Machine-learning estimates:

compound, functional, remark, estimated Tauc bandgap Eg [eV]
amorphous Ni56La44 oxide, ML-r2SCAN with HSE06's shift, a learned potential made the glass; this method failed a lab check, 4.05
amorphous Si58Zr34Ca8 oxynitride with 13% N, ML-r2SCAN with HSE06's shift, a learned potential made the glass; this method failed a lab check, 4.64
"melt-quenched amorphous Te-Sb-S (29 at.% Sb and 17 at.% S, balance Te)", ML-r2SCAN with HSE06's shift, a learned potential made the glass; this method failed a lab check, 0.69
amorphous Zr60Hf40 oxynitride with 63% N, ML-r2SCAN with HSE06's shift, a learned potential made the glass; this method failed a lab check, 2.86
amorphous Ta41Co38Hf21 oxide, ML-r2SCAN with HSE06's shift, a learned potential made the glass; this method failed a lab check, 4.41
"melt-quenched amorphous Te-Ge-As-Sn (23 at.% Ge, 22 at.% As and 14 at.% Sn, balance Te)", ML-r2SCAN with HSE06's shift, a learned potential made the glass; this method failed a lab check, 0.38
amorphous Ge41As10Te49, ML-r2SCAN with HSE06's shift, a learned potential made the glass; this method failed a lab check, 0.41
melt-quenched amorphous In₃₃.₉Mg₁₃.₉Sr₃.₆O₉.₂N₃₉.₄, ML-r2SCAN with HSE06's shift, a learned potential made the glass; this method failed a lab check, 1.69
amorphous Nb78Si13La9 oxide, ML-r2SCAN with HSE06's shift, a learned potential made the glass; this method failed a lab check, 4.27
melt-quenched amorphous Ta-Ge-Ti-O (cation ratio Ta:Ge:Ti = 76:14:10), ML-r2SCAN with HSE06's shift, a learned potential made the glass; this method failed a lab check, 4.58
"melt-quenched amorphous Te-Se-Si (31 at.% Se and 13 at.% Si, balance Te)", ML-r2SCAN with HSE06's shift, a learned potential made the glass; this method failed a lab check, 0.79
amorphous Hf55Co35La10 oxide, ML-r2SCAN with HSE06's shift, a learned potential made the glass; this method failed a lab check, 4.28
melt-quenched amorphous La-P-O (cation ratio La:P = 84:16), ML-r2SCAN with HSE06's shift, a learned potential made the glass; this method failed a lab check, 5.16
"melt-quenched amorphous Te-As-Ge (34 at.% As and 11 at.% Ge, balance Te)", ML-r2SCAN with HSE06's shift, a learned potential made the glass; this method failed a lab check, 0.70
"melt-quenched amorphous Se-P-Si (17 at.% P and 15 at.% Si, balance Se)", ML-r2SCAN with HSE06's shift, a learned potential made the glass; this method failed a lab check, 1.88
amorphous Nb65Ti22Si13 oxide, ML-r2SCAN with HSE06's shift, a learned potential made the glass; this method failed a lab check, 4.19
melt-quenched amorphous Al-La-Ta-O (cation ratio Al:La:Ta = 85:11:4), ML-r2SCAN with HSE06's shift, a learned potential made the glass; this method failed a lab check, 5.91
amorphous silicon yttrium oxynitride (Si0.86Y0.14O1.526N0.269), ML-r2SCAN with HSE06's shift, a learned potential made the glass; this method failed a lab check, 5.64
melt-quenched amorphous titanium tantalum scandium zirconium oxide (Ti₀.₇₁Ta₀.₁₇Sc₀.₀₇Zr₀.₀₅O₂.₀₅), ML-r2SCAN with HSE06's shift, a learned potential made the glass; this method failed a lab check, 4.12
melt-quenched amorphous Si-Y-O (cation ratio Si:Y = 78:22), ML-r2SCAN with HSE06's shift, a learned potential made the glass; this method failed a lab check, 6.62
"melt-quenched amorphous Te-S-Ge (23 at.% S and 22 at.% Ge, balance Te)", ML-r2SCAN with HSE06's shift, a learned potential made the glass; this method failed a lab check, 0.79
melt-quenched amorphous titanium aluminum germanium oxide (Ti₀.₇₁Al₀.₂₄Ge₀.₀₅O₁.₈₈), ML-r2SCAN with HSE06's shift, a learned potential made the glass; this method failed a lab check, 4.10
melt-quenched amorphous Ta-Ge-O (cation ratio Ta:Ge = 81:19), ML-r2SCAN with HSE06's shift, a learned potential made the glass; this method failed a lab check, 4.78
melt-quenched amorphous silicon yttrium barium oxide (Si₀.₅₃Y₀.₂₇Ba₀.₂O₁.₆₆₅), ML-r2SCAN with HSE06's shift, a learned potential made the glass; this method failed a lab check, 6.27
amorphous Si72Hf15Ni13 oxide, ML-r2SCAN with HSE06's shift, a learned potential made the glass; this method failed a lab check, 5.71
melt-quenched amorphous In₂₃.₂Hf₁₂.₄La₇.₃O₃₀.₃N₂₆.₈, ML-r2SCAN with HSE06's shift, a learned potential made the glass; this method failed a lab check, 2.42
melt-quenched amorphous Al₂₅.₂Hf₁₆.₈O₃₀.₇N₂₇.₂, ML-r2SCAN with HSE06's shift, a learned potential made the glass; this method failed a lab check, 3.83
melt-quenched amorphous silicon tantalum titanium aluminum oxide (Si₀.₃₄Ta₀.₂₆Ti₀.₂₄Al₀.₁₆O₂.₀₅), ML-r2SCAN with HSE06's shift, a learned potential made the glass; this method failed a lab check, 4.51
melt-quenched amorphous Hf₂₆.₄Sc₉.₃O₅₉.₁N₅.₁, ML-r2SCAN with HSE06's shift, a learned potential made the glass; this method failed a lab check, 4.40
amorphous Al48La26Ti14Co12 oxide, ML-r2SCAN with HSE06's shift, a learned potential made the glass; this method failed a lab check, 4.48
melt-quenched amorphous titanium bismuth tantalum oxide (Ti₀.₆₄Bi₀.₂Ta₀.₁₆O₁.₉₈), ML-r2SCAN with HSE06's shift, a learned potential made the glass; this method failed a lab check, 3.86
"melt-quenched amorphous S-Sb-Se-Ge (22 at.% Sb, 20 at.% Se and 10 at.% Ge, balance S)", ML-r2SCAN with HSE06's shift, a learned potential made the glass; this method failed a lab check, 1.84